Estimated by a model fitted to DFT

Pnma PtSi(101) on Fm-3m KBr(110); surrogate r2SCAN+rVV10 (remark: this method failed a lab check: work of separation); work of separation 0.47 J/m²
F-43m NbRuSb(100)/F-43m GaSb(100) junction; surrogate r2SCAN+rVV10; work of separation 2.13 J/m²
P4_2/nmc HfO2(001)/R-3 ZnTiO3(0001) junction; surrogate r2SCAN+rVV10; work of separation 0.9 J/m²
Pm-3m TiRu(110)/R-3m Ca2PI(0001) junction; surrogate r2SCAN+rVV10 (remark: this method failed a lab check: work of separation); work of separation 0.65 J/m²
Pm-3m ScAl3(110)/P-6m2 MoP(10-11) junction; surrogate r2SCAN+rVV10; work of separation 3.35 J/m²
R-3m PdCoO2(0001) on Pm-3n W(111); surrogate r2SCAN+rVV10; work of separation 6.04 J/m²
P-3m1 BaMg2As2(10-11)/Fm-3m Ar(100) junction; surrogate r2SCAN+rVV10; work of separation 0.11 J/m²
Pa-3 PtP2(110)/Pnma Bi2S3(100) junction; surrogate r2SCAN+rVV10; work of separation 0.69 J/m²
Cr(110) on MgWO4(010) (wolframite structure); surrogate r2SCAN+rVV10 (remark: this method failed a lab check: a work of adhesion's change between two substrates); work of separation 1.47 J/m²
Fm-3m Ag(110)/I4_1/a BaWO4(112) junction; surrogate r2SCAN+rVV10 (remark: this method failed a lab check: work of separation); work of separation 0.59 J/m²
Fm-3m ThN(100)/Im-3m Cs(110) junction; surrogate r2SCAN+rVV10; work of separation 0.33 J/m²
Fm-3m Ni(100) on I4/mmm Pt2Si(101); surrogate r2SCAN+rVV10; work of separation 3.34 J/m²
P-62m Pd2Ge(11-21)/Pnma NiSi(111) junction; surrogate r2SCAN+rVV10; work of separation 3.03 J/m²
I4/mmm NbGa3(101)/P6_222 NbGe2(10-10) junction; surrogate r2SCAN+rVV10; work of separation 2.94 J/m²
P6_3/mmc Ti2GaC(0001)/R-3m GeSb2Te4(0001) junction; surrogate r2SCAN+rVV10 (remark: this method failed a lab check: work of separation); work of separation 2.4 J/m²
I4mm Pb2ZrTiO6(110) [perovskite (100)]/F-43m BeTe(110) junction; surrogate r2SCAN+rVV10; work of separation 0.57 J/m²
Pbcn Mo2C(101) on I41md NbAs(101); surrogate r2SCAN+rVV10; work of separation 3.92 J/m²
Pa-3 RuSe2(100)/F-43m InP(110) junction; surrogate r2SCAN+rVV10; work of separation 1.07 J/m²
Fm-3m ScSe(100)/P6/mmm AlB2(10-12) junction; surrogate r2SCAN+rVV10; work of separation 1.95 J/m²
Pm-3m NdHg(111)/Pna2_1 ZnGeN2(100) junction; surrogate r2SCAN+rVV10 (remark: this method failed a lab check: work of separation); work of separation 2.34 J/m²
P6/mmm NbAu2(10-11)/P4_2/mnm ZnSb2O6(100) junction; surrogate r2SCAN+rVV10 (remark: this method failed a lab check: work of separation); work of separation 2.37 J/m²
Pm-3m LuPd(111) on Fd-3m LiGa(110); surrogate r2SCAN+rVV10; work of separation 2.04 J/m²
P63/mmc NiSb(10-10) on I4/mmm BaO2(001); surrogate r2SCAN+rVV10 (remark: this method failed a lab check: work of separation); work of separation 0.38 J/m²
Sr(111) on Sn-ended Ti2SnC(0001) (211 MAX structure); surrogate r2SCAN+rVV10 (remark: this method has passed no lab check, and failed one on pairs that react); work of separation 1.96 J/m²